- amorphous Ni55Ba45 oxide: ML-r2SCAN+rVV10 (remark: a learned potential made the glass) E<sub>form</sub> -2.05 eV per atom
- amorphous As6Se69Te25: ML-r2SCAN+rVV10 (remark: a learned potential made the glass) E<sub>form</sub> 0.10 eV per atom
- amorphous silicon-boron-oxygen-hydrogen (14 at.% Si, 24 at.% B, 14 at.% O and 48 at.% H, ρ = 1.831 g/cm³): ML-r2SCAN+rVV10 (remark: a learned potential made the glass) E<sub>form</sub> -0.55 eV per atom
- amorphous zirconium-arsenic-antimony-sulfur (16 at.% Zr, 21 at.% As, 9 at.% Sb and 54 at.% S): ML-r2SCAN+rVV10 (remark: a learned potential made the glass) E<sub>form</sub> -0.57 eV per atom
- amorphous Zr80Ni13Mo7: ML-r²SCAN (remark: a learned potential made the glass) E<sub>form</sub> 0.01 eV per atom
- amorphous Hf<sub>37</sub>Zr<sub>1.1</sub>O<sub>32.8</sub>N<sub>29.1</sub>: ML-r2SCAN+rVV10 (remark: a learned potential made the glass) E<sub>form</sub> -2.75 eV per atom
- amorphous titanium-germanium-selenium (44 at.% Ti, 12 at.% Ge and 44 at.% Se): ML-r2SCAN+rVV10 (remark: a learned potential made the glass) E<sub>form</sub> -0.85 eV per atom
- amorphous Al<sub>27.4</sub>Si<sub>13.5</sub>O<sub>40.7</sub>N<sub>18.3</sub>: ML-r2SCAN+rVV10 (remark: a learned potential made the glass) E<sub>form</sub> -2.49 eV per atom